## Ag<sub>2</sub>BaS<sub>2</sub>(10-11) [P-3m1]/CuInO<sub>2</sub>(01-12) [R-3m]
ML-r²SCAN+rVV10 results
remark: this method failed a lab check
work of separation (WoS): 0.8 J/m^2

## SrSe(100) [Fm-3m]/Ge<sub>2</sub>Sb<sub>2</sub>Te<sub>5</sub>(0001) [P-3m1]
ML-r²SCAN+rVV10 results
remark: this method failed a lab check
work of separation (WoS): 0.3 J/m^2

## I4/mmm MoSi2(101) on Fm-3m TaN(100), fit 2
ML-r²SCAN+rVV10 results
remark: this method failed a lab check
work of separation (WoS): 2.5 J/m^2

## V<sub>2</sub>C(010) [Pbcn]/MoS<sub>2</sub>(0001) [P6<sub>3</sub>/mmc]
ML-r²SCAN+rVV10 results
remark: this method failed a lab check
work of separation (WoS): 1.7 J/m^2

## Ni<sub>2</sub>Si(100) [Pnma]/InGaSb<sub>2</sub>(001) [P-4m2] [zincblende (100)]
ML-r²SCAN+rVV10 results
remark: this method failed a lab check
work of separation (WoS): 2.1 J/m^2

## RuSi(100) [P2<sub>1</sub>3]/HfS<sub>2</sub>(0001) [P-3m1]
ML-r²SCAN+rVV10 results
remark: this method failed a lab check
work of separation (WoS): 0.9 J/m^2

## Co<sub>2</sub>MnSi(111) [Fm-3m]/SrMg<sub>2</sub>Sb<sub>2</sub>(0001) [P-3m1]
ML-r²SCAN+rVV10 results
remark: this method failed a lab check
work of separation (WoS): 2.3 J/m^2

## P-3m1 PtSe2(0001) on P-4m2 InGaP2(100) [zincblende (110)], fit 3
ML-r²SCAN+rVV10 results
remark: this method failed a lab check
work of separation (WoS): 0.3 J/m^2

## Pd<sub>13</sub>Te<sub>3</sub>(100) [Fd-3m]/Ru(10-11) [P6<sub>3</sub>/mmc]
ML-r²SCAN+rVV10 results
remark: this method failed a lab check
work of separation (WoS): 4.0 J/m^2

## CdS(100) [F-43m]/Cu(100) [Fm-3m]
ML-r²SCAN+rVV10 results
remark: this method failed a lab check
work of separation (WoS): 1.8 J/m^2

## AgInS<sub>2</sub>(101) [I-42d]/Na<sub>3</sub>P(0001) [P6<sub>3</sub>/mmc]
ML-r²SCAN+rVV10 results
remark: this method failed a lab check
work of separation (WoS): 1.0 J/m^2

## K<sub>2</sub>Te(111) [Fm-3m]/InF<sub>3</sub>(10-14) [R-3c]
ML-r²SCAN+rVV10 results
remark: this method failed a lab check
work of separation (WoS): 0.9 J/m^2

## ThGe(100) [Fm-3m]/Ba<sub>3</sub>In<sub>2</sub>O<sub>6</sub>(001) [I4/mmm]
ML-r²SCAN+rVV10 results
remark: this method failed a lab check
work of separation (WoS): 1.3 J/m^2

## TaC(100) [Fm-3m]/Ca<sub>2</sub>V<sub>2</sub>O<sub>7</sub>(100) [P-1]
ML-r²SCAN+rVV10 results
remark: this method failed a lab check
work of separation (WoS): 1.0 J/m^2

## Ba<sub>3</sub>P<sub>2</sub>O<sub>8</sub>(0001) [R-3m]/W<sub>2</sub>C(111) [Pbcn], fit 4
ML-r²SCAN+rVV10 results
remark: this method failed a lab check
work of separation (WoS): 1.4 J/m^2

## PtCoO<sub>2</sub>(11-20) [R-3m]/GeO<sub>2</sub>(100) [P4<sub>2</sub>/mnm]
ML-r²SCAN+rVV10 results
remark: this method failed a lab check
work of separation (WoS): 1.1 J/m^2

## TiGe<sub>2</sub>(010) [Fddd]/Sr<sub>2</sub>Ta<sub>2</sub>O<sub>7</sub>(010) [Cmcm]
ML-r²SCAN+rVV10 results
remark: this method failed a lab check
work of separation (WoS): 0.7 J/m^2

## LaB<sub>6</sub>(111) [Pm-3m]/YPd<sub>3</sub>(111) [Pm-3m], fit 2
ML-r²SCAN+rVV10 results
remark: this method failed a lab check
work of separation (WoS): 2.6 J/m^2

## DyH<sub>2</sub>(111) [Fm-3m]/Bi<sub>2</sub>Te<sub>3</sub>(0001) [R-3m]
ML-r²SCAN+rVV10 results
remark: this method failed a lab check
work of separation (WoS): 0.9 J/m^2

## Nb<sub>2</sub>Se(001) [C2/m]/Ti<sub>2</sub>GaC(0001) [P6<sub>3</sub>/mmc]
ML-r²SCAN+rVV10 results
remark: this method failed a lab check
work of separation (WoS): 2.8 J/m^2

## P6/mmm SrAg5(0001) on Fm-3m Na2Te(111)
ML-r²SCAN+rVV10 results
remark: this method failed a lab check
work of separation (WoS): 0.6 J/m^2

## Ti<sub>2</sub>GaC(0001) [P6<sub>3</sub>/mmc]/Fe<sub>2</sub>B(001) [I4/mcm]
ML-r²SCAN+rVV10 results
remark: this method failed a lab check
work of separation (WoS): 5.6 J/m^2

## RhF<sub>3</sub>(0001) [R-3c]/BN(0001) [P6<sub>3</sub>/mmc]
ML-r²SCAN+rVV10 results
remark: this method failed a lab check
work of separation (WoS): 0.7 J/m^2

## R-3m Bi(0001) on P4/nmm PbBrF(001)
ML-r²SCAN+rVV10 results
remark: this method failed a lab check
work of separation (WoS): 0.3 J/m^2